Surrogate-model predictions

estimated r2SCAN+rVV10 run on Cu3Al(100) (Pmmn)/Ir(110) (Fm-3m) interface finished: work of separation = 4.53 J/m²
estimated r2SCAN+rVV10 run on CoPt(101) (P4/mmm)/Cu(110) (Fm-3m) interface finished: work of separation = 3.24 J/m²
estimated r2SCAN+rVV10 run on La(0001) (P63/mmc)/NiGe(101) (Pnma) interface finished: work of separation = 3 J/m²
estimated r2SCAN+rVV10 run on Zr5Si3(10-11) (P63/mcm)/CuAu(110) (P4/mmm) interface finished: work of separation = 3.33 J/m²